Formula	Space group	Case	Theory	Remark	Result
amorphous tantalum lanthanum silicon oxide (Ta0.6La0.22Si0.18O2.19)	-	-	ML-r2SCAN+rVV10	a learned potential made the glass	Young's modulus (Y) 81 GPa
MgGe2O5	Pnma	point defect Ge_{Mg}, in the growth limit that most favours this defect	ML-r2SCAN with HSE06 band edges	further charges may be stable	defect formation energy at mid-gap 0.02 eV
Tb16ZnP15	Im-3m	-	ML-DFT (r2SCAN)	-	unscreened plasma frequency 2.79 eV
CaPdCl6	P-31c	-	ML-DFT (r2SCAN)	without LO-TO splitting	highest-frequency Γ mode without LO–TO splitting 359 cm^-1
rhodium(111)–rock salt-structured titanium nitride (001) interface	-	-	ML-r2SCAN+rVV10	this method failed a lab check	interfacial cleavage energy 3.08 J m⁻²
V11Cr3O21	Cm	-	ML-r2SCAN+U	-	predicted bandgap energy 0.43 eV
zinc selenate	P2/c	point defect Li_{Zn}	an ML model of the study of a defect (r2SCAN, against HSE06's band edges)	further charges may be stable	energy of formation of the defect with the Fermi energy at the gap centre, in the growth limit that favours it 0.99 eV
cubic germanium telluride (100) on top of rhombohedral nickel chloride (0001)	-	-	ML-r2SCAN+rVV10	this method failed a lab check	work of separation (WoS) 0.27 J m⁻²
ordered Al2CSe0.5S0.5	P21	-	ML-DFT (r2SCAN)	-	r2SCAN electronic dielectric constant 6.21
amorphous tantalum tellurium tungsten oxide (Ta0.55Te0.39W0.06O2.335)	-	-	ML-DFT (r2SCAN)	a learned potential made the glass	DC dielectric constant 20.6
B15AsN16	P-3m1	-	ML-HSE06+D3	-	predicted bandgap energy 3.55 eV
SmIrSb3(011) surface	Pbcm	-	ML-DFT (r2SCAN)	-	workfunction 4.27 eV
Mg2UCoSi6Pd	R-3m	-	ML-DFT (r2SCAN)	-	predicted bandgap energy 0.00 eV
Na3VO6	P-1	temp. 300 K	ML-DFT (r2SCAN)	-	lattice thermal conductivity without isotope scattering 1.26 W/mK
RaSr7C4Br8N8	R-3m	-	ML-DFT (r2SCAN)	-	effective mass (holes) 6.9 m₀
NiCu4P2	P63cm	-	ML-DFT (r2SCAN)	-	intrinsic resistivity at 300 K 40.6 μΩ-cm